Machine-learning estimates, not calculations

{"compound": "Ge", "system": "complex formed by substitutional bismuth and substitutional tellurium", "method": "estimated hybrid DFT (HSE06)", "binding energy of the complex for neutral pair from neutral constituents (positive means attraction) [eV]": 0.33}
{"compound": "BN", "space_group": "F-43m", "system": "Mg on B's site next to a vacancy of N", "method": "ML-estimated hybrid DFT (HSE06)", "binding energy of the complex for Mg_B′ + V_N• -> (Mg_B–V_N)× (positive means attraction) [eV]": 3.03}